Pt6NaO in C2/c by ML-r2SCAN meta-GGA => ρ(300 K) 35.5 μΩ cm
Ta2Si3 in Cmcm by ML-r2SCAN meta-GGA => ρ(300 K) 31.9 μΩ cm
ScFeGe in Pnma by ML-r2SCAN meta-GGA => ρ(300 K) 93 μΩ cm
Ce9Ga8Os6W in P4/mbm by ML-r2SCAN meta-GGA => ρ(300 K) 194 μΩ cm
Be7Rh in Im-3m by ML-DFT (PBEsol) => ρ(300 K) 10.9 μΩ cm
YIr7 in Fm-3m by ML-r2SCAN meta-GGA => ρ(300 K) 11.5 μΩ cm
SrY2Ga6 in C2/m by ML-r2SCAN meta-GGA => ρ(300 K) 46 μΩ cm
ZnFeCu4AgPd in P2/m by ML-r2SCAN meta-GGA => ρ(300 K) 9.5 μΩ cm